Machine-learning estimates, not calculations

4H-SiC, Au_C–C_i pair by estimated HSE06 -> binding energy (positive if they attract) (Fermi level at the conduction band's bottom) 0.72 eV